AuZnCa (F4̄3m, cubic), (111) surface plane by an ML model of the study of adsorption in HSE06+D4 (starting from r2SCAN's structures) → adsorption energy of HCOO by HSE06+D4 -3.1 eV
Ta9Nb3Au3C8 (R3m), (01-18) surface by ML-DFT-r2SCAN → adsorption energy of HCOO by r2SCAN -3.2 eV
Zr12ScAl18Fe3 (R3), (01-12) surface by ML-DFT-r2SCAN → adsorption energy of F by r2SCAN -2.5 eV
ordered Si₁.₅Sn₂.₅PbS₁₀ (Pmma, orthorhombic), (001) surface plane by an ML model of the study of adsorption in HSE06 (starting from r2SCAN+rVV10's structures) → adsorption energy of CO by HSE06 -0.1 eV